Learned estimates of DFT results for real and hypothetical materials.

Q: What does ML-DFT-r2SCAN give for Ti$_3$ZnO$_7$ [R3]?
A: The bulk elastic modulus is 189 GPa.